Machine-learning estimates, not calculations

C (Fd-3m), substitutional O on the C site with the C interstitial as its nearest neighbour by ML-estimated HSE06 (remark: shallow levels aren't counted) → position of the -1/-2 level above the VBM 5.13 eV
4H-SiC, Bi_Si-O_C complex by estimated HSE06 (remark: shallow levels aren't counted) → transition level above valence band (+3/+1) 0.58 eV
m-ZrO2, Mg_Zr substitutional defect immediately neighbouring substitutional Ba on the Zr site by ML-predicted HSE06 (remark: shallow levels aren't counted) → energy of the 0/-2 transition above the valence band top 1.4 eV
monoclinic HfO2 (P21/c), complex of silver replacing a hafnium atom and interstitial fluorine by ML-estimated HSE06 (remark: shallow levels aren't counted) → position of the -2/-4 level above the VBM 2.54 eV
α-Al2O3 (R-3c), extra H atom between lattice sites with P substituting for Al as its nearest neighbour by estimated HSE06 (remark: shallow levels aren't counted) → -1/-3 level, VBM-referenced 6.59 eV
bixbyite Y2O3, Na_Y-F_i complex by ML-predicted HSE06 (remark: shallow levels aren't counted) → -1/-2 ionization level above the VBM 1.79 eV
wurtzite AlN, Sc on Al's site next to interstitial Co by surrogate HSE06 (remark: shallow levels aren't counted) → transition level for +1/0 relative to the VBM 4.32 eV
zinc-blende GaAs (F-43m), complex of Ga substituting for As and La at a Ga site by ML-estimated HSE06 (remark: shallow levels aren't counted) → 0/-1 thermodynamic level (from VBM) 0.67 eV
alpha-quartz SiO2 (P3221), Ba_Si substitution next to the Si vacancy by estimated HSE06 (remark: shallow levels aren't counted) → transition level above valence band (-1/-2) 3.58 eV
Hf0.5Zr0.5O2 in hafnia's polar orthorhombic form, with Hf and Zr in alternate (001) planes, Na_Zr-V_Zr pair by ML-estimated HSE06 (remark: shallow levels aren't counted) → transition level above valence band (-3/-4) 2.14 eV
α-Ge, potassium atom at an interstitial site paired with a Mn_i interstitial by surrogate HSE06 (remark: shallow levels aren't counted) → transition level above valence band (+1/0) 0.7 eV
monoclinic Ga2O3, Ag at a site normally held by Ga next to Na at an interstitial site by ML-HSE06 (remark: shallow levels aren't counted) → location of ε(0/-1) above the valence band edge 1.45 eV